Output of a DFT surrogate:

Calculations on Mn₃Ti₃Te₂O₁₆ (Cm) with ML-r2SCAN+U shifted to the HSE06 gap yield a static refractive index n(0) of 2.1.